Surrogate-model predictions

Compound  Theory  Work of separation W_sep [J/m²]
YVO4(100) (I41/amd) deposited on SrMg2N2(0001) (P-3m1)  ML-estimated r²SCAN+rVV10  0.86